Rough figures, taken from calculations and perturbed at random

Compound  Symmetry  System  Theory  Remark  Result
α-quartz O2Si  -  C(O)-N(O) associate  approximate DFT-HSE06  -  pair binding energy (Fermi level in the middle of the gap, positive = bound) 2.62 eV
monoclinic HfO2  P2_1/c  C(O)-H(i) associate  approximate DFT-HSE06  C_O–H_i(+5) may not be converged  transition level (3+/5+) above E_v 2.13 eV
C  Fd-3m  B(C)-C(i) associate  approximate DFT-HSE06  -  acceptor level (−/0) below E_c 2.16 eV
zinc blende AsGa  -  In(Ga)-V(Ga) associate  approximate DFT-HSE06  In_Ga–v_Ga can rearrange into a lower defect; v_Ga can rearrange into a lower defect  pair binding energy (In(Ga)× + V(Ga)′′ -> (In(Ga)–V(Ga))′′, positive = bound) 0.66 eV
wurtzite BeO  P6_3mc  B(Be)-F(O) associate  approximate DFT-HSE06  B_Be–F_O can rearrange into a lower defect  pair binding energy (B(Be)′ + F(O)′ -> (B(Be)–F(O))′′, positive = bound) 1.73 eV
sapphire (Al2O3)  -  Ca(Al)-V(O) associate  approximate DFT-HSE06  -  double donor level (+/2+) above E_v 0.32 eV
diamond cubic Si  Fd-3m  Au(Si)-Ge(Si) associate  approximate DFT-HSE06  -  pair binding energy (Fermi level at the valence band maximum, positive = bound) -0.14 eV
wurtzite GaN  P6_3mc  B(Ga)-Si(Ga) associate  approximate DFT-HSE06  -  pair binding energy (Fermi level in the middle of the gap, positive = bound) -0.01 eV
zinc-blende CdTe  F-43m  Ag on Cd's site next to a vacancy of Cd  approximate DFT-HSE06  Ag_Cd–v_Cd(-3) is lower with its parts further apart; Ag_Cd–v_Cd can rearrange into a lower defect  triple acceptor level (3−/2−) above E_v 1.23 eV
zincite (OZn)  -  Cu(Zn)-N(O) associate  approximate DFT-HSE06  -  pair binding energy (Cu(Zn)× + N(O)•• -> (Cu(Zn)–N(O))••, positive = bound) 1.38 eV
rock salt NZr  -  Pd–vacancy pair moving on the Zr sublattice  approximate DFT-r2SCAN  -  migration barrier for 3D diffusion 3 eV
bixbyite O3Y2  -  Ca–vacancy pair moving on the Y sublattice, charge state -4  approximate DFT-r2SCAN  The guest and the vacancy have formal charges of one sign, so they may repel, and be kept together only by the definition  migration barrier for 3D diffusion 2.24 eV
bulk 2H-Se2W  -  Be(i) diffusion, charge state +2  approximate DFT-HSE06  -  barrier to migration along the (0 0 1) plane 1.02 eV
sphalerite SeZn  -  Cl(Se)-V(Se) associate  approximate DFT-HSE06  -  pair binding energy (Fermi level at the valence band maximum, positive = bound) -0.88 eV
monoclinic O2Zr  -  La–vacancy pair moving on the Zr sublattice, charge state -5  approximate DFT-r2SCAN  -  migration barrier along [0 0 1] 2.72 eV
hexagonal La2O3  -  F–vacancy pair moving on the O sublattice, charge state +1  approximate DFT-HSE06  At the highest saddle the closed shell isn't the lowest electronic state; In r2SCAN a state with 2 unpaired electrons is lower at the lowest form or the saddle, and no path was calculated in it  barrier to migration along the (0 0 1) plane 1.99 eV